Estimated by a model fitted to DFT

We ran ML-predicted HSE06 on a complex of a phosphorus atom occupying a hafnium site and an iron interstitial in monoclinic HfO2 and found that its binding energy of the pair in charge state -3 is 1.69 eV. We ran ML-HSE06 on Ti on the Al sublattice directly beside a single Nb atom replacing Al in w-AlN and found that its defect-pair binding energy for Nb_Al(+2) + Ti_Al(+1) → Nb_Al–Ti_Al(+3) is -1.01 eV. When P substituting for O with Li occupying one Al site as its nearest neighbour in alpha-Al2O3 in R-3c is calculated with surrogate HSE06, the energy lowering upon pairing, Li_Al(0) + P_O(+5) → Li_Al–P_O(+5) is 5.8 eV. When the V_Ga-Mn_i pair in wurtzite GaN is calculated with surrogate HSE06, the defect-pair binding energy for v_Ga(-1) + Mn_i(+1) → v_Ga–Mn_i(0) is 5.18 eV. We ran ML-HSE06 on a complex of fluorine substituting for oxygen and phosphorus substituting for oxygen in quartz (SiO2) in P3221 and found that its binding energy (positive if they attract) (between neutral defects) is 4.31 eV. When the Fe interstitial immediately neighbouring the F-on-C substitution in 4H-SiC is calculated with ML-estimated HSE06, the binding energy (positive if they attract) (between neutral defects) is 1.96 eV. When Sc on Si's site next to interstitial Mn in diamond cubic Si in Fd-3m is calculated with estimated HSE06, the pair binding energy (Sc_Si(-1) + Mn_i(+2) → Sc_Si–Mn_i(+1)) is 1.44 eV. We ran ML-estimated HSE06 on the nearest-neighbour configuration of O at a site normally held by Se and the La_Zn substitutional defect in zinc-blende ZnSe in F-43m and found that its binding energy evaluated at the valence band's top is 0.52 eV.